These calculated values have been blurred a little, so none is exact

Task: estimate the approximate HSE06 result for Ge on C's site next to interstitial H in diamond (remark: Ge_C–H_i(0) is lower with its parts further apart).
Answer: ε(+1/0) above the valence band maximum 2.27 eV

Task: estimate the approximate HSE06 result for the As_Si-V_C pair in 4H-SiC.
Answer: thermodynamic charge transition level (+1/0) from the valence band 1.8 eV

Task: estimate the approximate HSE06 result for Ti at a site normally held by Al next to the Be-on-Al substitution in w-AlN.
Answer: transition level above valence band (-1/-2) 5.69 eV

Q: What does approximate HSE06 give for a vacancy on the Mg sublattice adjacent to the Na_Mg substitutional defect in MgO (Fm-3m)?
A: The +1/0 thermodynamic level (from VBM) is 0 eV.

Q: What does approximate HSE06 give for B on Si's site next to interstitial F in α-quartz SiO2 (remark: B_Si–F_i(0) can rearrange into a lower defect; B_Si–F_i can rearrange into a lower defect)?
A: The ε(0/-1) above the valence band maximum is 3.88 eV.

Task: estimate the approximate HSE06 result for one Al atom in place of a host Si atom as a nearest neighbour of Al on the Si sublattice in silicon.
Answer: thermodynamic charge transition level (0/-1) from the valence band 0.7 eV

Q: What does approximate HSE06 give for substitutional C on the O sublattice next to Mg replacing a Ga atom in β-Ga2O3 (remark: the host may rearrange around C_O–Mg_Ga(+1))?
A: The +2/+1 charge-state transition energy above the VBM is 2.35 eV.

Q: What does approximate HSE06 give for an Y vacancy paired with an extra, interstitial H atom in cubic Y2O3 (remark: the host may rearrange around v_Y–H_i(+1))?
A: The +1/-2 thermodynamic level (from VBM) is 1.76 eV.